Surrogate-model predictions for known or invented materials.

formula	theory	remark	DC dielectric constant
melt-quenched amorphous Mg–Ge–P–Te (11 at.% Mg, 12 at.% Ge, 10 at.% P and 67 at.% Te)	ML-r²SCAN	a learned potential made the glass	25
melt-quenched amorphous B₀.₄₁Al₀.₂₂Si₀.₂₁Ti₀.₁₆Ox	ML-r²SCAN	a learned potential made the glass	5.8
amorphous Hf40Al23Zr19Nb18 oxide	ML-r²SCAN	a learned potential made the glass	18
melt-quenched amorphous Si₂N₃ (2.714 g/cc)	ML-r²SCAN	a learned potential made the glass	8
melt-quenched amorphous gallium indium zinc oxide (Ga₀.₇₄In₀.₁₅Zn₀.₁₁O₁.₄₄₅)	ML-r²SCAN	a learned potential made the glass	12
melt-quenched amorphous Ta₀.₇₅Pb₀.₂₅Ox	ML-r²SCAN	a learned potential made the glass	20
melt-quenched amorphous Ta₀.₆Si₀.₃₃Zn₀.₀₇Ox	ML-r²SCAN	a learned potential made the glass	12
amorphous Sc75Si25 oxynitride with 20% N	ML-r²SCAN	a learned potential made the glass	17